ML-r2SCAN on a learned potential's paths predicts that Ge_i migration in Nb3Ge4 (P63/m) (path: the easiest) has an Em of 0.32 eV.
ML-HSE06 on a learned potential's paths gives vacancy-mediated Bi self-diffusion in TmBiPo3 (R3m) (ion charge: -3, path: the easiest) an Em of 1.52 eV.
ML-r2SCAN on a learned potential's paths gives vacancy-mediated O self-diffusion in AuSbOS (P21) (ion charge: -2, path: the easiest) an Em of 0.72 eV.
ML-HSE06 on a learned potential's paths predicts that vacancy-mediated O self-diffusion in SiZr3O8 (P-1) (ion charge: -2, path: the easiest) has an Em of 0.76 eV.
ML-HSE06 on a learned potential's paths predicts that vacancy-mediated Se self-diffusion in SnSe (Pnma) (ion charge: -2, path: the easiest) has an Em of 0.64 eV.
ML-r2SCAN+rVV10 on a learned potential's paths gives vacancy-mediated Se self-diffusion in In2Sb2Te3Pt2Se6 (P21/c) (ion charge: -2, path: the easiest) an Em of 1.50 eV.
ML-r2SCAN on a learned potential's paths predicts that vacancy-mediated Si self-diffusion in Al2Si (Imma) (path: the easiest) has an Em of 0.73 eV.
ML-r2SCAN on a learned potential's paths gives S_i migration in HgS (P63mc) (path: the easiest) an Em of 0.23 eV.
ML-r2SCAN on a learned potential's paths gives vacancy-mediated Cr self-diffusion in CrNbO4 (Pbcn) (ion charge: 2, path: the easiest) an Em of 2.88 eV.
ML-r2SCAN+rVV10 on a learned potential's paths predicts that vacancy-mediated Cu self-diffusion in Ga5Cu6Te20H5Pd4 (P1) (ion charge: 1, path: the easiest) has an Em of 0.82 eV.
ML-HSE06 on a learned potential's paths gives vacancy-mediated Ca self-diffusion in CaCuO2 (Cmcm) (ion charge: 2, path: the easiest) an Em of 1.11 eV.
ML-r2SCAN on a learned potential's paths gives vacancy-mediated Ni self-diffusion in Ni7ZnAs2 (I4/mmm) (path: the easiest) an Em of 0.83 eV.
ML-HSE06 on a learned potential's paths gives vacancy-mediated O self-diffusion in NbCoO4 (C2/m) (ion charge: -2, path: the easiest) an Em of 1.07 eV.
ML-HSE06 on a learned potential's paths predicts that vacancy-mediated Ag self-diffusion in AgInSe2 (I-42d) (ion charge: 1, path: the easiest) has an Em of 0.58 eV.
ML-HSE06 on a learned potential's paths predicts that S migration by the vacancy mechanism in GeS (Pnma) (charge: -2, path: the easiest) has an Em of 0.71 eV.
ML-r2SCAN on a learned potential's paths gives vacancy-mediated P self-diffusion in Li5GeP3 (P21/c) (ion charge: -3, path: the easiest) an Em of 0.96 eV.